Surrogate-model predictions

| crystal | case | theory | result |
|---|---|---|---|
| 4H-SiC | La substituting Si and migrating via a Si vacancy [+3] | ML-predicted r2SCAN | hopping barrier for long-range diffusion 5.36 eV |
| GeO2 | diffusing W interstitials [+1], α-quartz | ML-predicted r2SCAN | migration barrier 1.25 eV |